| formula | space group | method | Poisson's coefficient ν |
|---|---|---|---|
| monoclinic Y2Hf5Ni3Pd10Rh20 | P2, #3 | ML-r²SCAN | 0.317 |
| orthorhombic Mn9FeNi15Pt6 | Cmmm, #65 | ML-r²SCAN | 0.296 |
| tetragonal AgGa2Se4 | P-42m, #111 | ML-r²SCAN | 0.360 |
| orthorhombic ordered Ba0.5Ca0.5Te | Pmmn, #59 | ML-r2SCAN+rVV10 | 0.253 |
| B18H32TeBr6O8 | C2 | ML-r2SCAN+rVV10 | 0.279 |
| tetragonal Eu2ScGa4Al3 | P-4m2, #115 | ML-r²SCAN | 0.237 |
| hexagonal Sc7Ga4Ag2Ge2Pd2 | P-6, #174 | ML-r²SCAN | 0.282 |
| orthorhombic Sr4Au3Mn | Immm, #71 | ML-r²SCAN | 0.301 |
| In3TaAl2 | P-4m2 | ML-r²SCAN | 0.257 |
| orthorhombic Ag2NiF5 | Pbam, #55 | ML-r2SCAN+U | 0.375 |
| monoclinic Y2Ni2B2N | C2/m, #12 | ML-r²SCAN | 0.279 |
| trigonal NbVHfSe2 | P3m1, #156 | ML-r2SCAN+rVV10 | 0.266 |
| Y2PtS3 | P-3m1 | ML-r²SCAN | 0.356 |
| orthorhombic VMg2Ir6 | Fmmm, #69 | ML-r²SCAN | 0.285 |
| Ca2AlPPd3Au3 | R-3m | ML-r²SCAN | 0.396 |
| tetragonal Th2Ga | I4/mcm, #140 | ML-r²SCAN | 0.302 |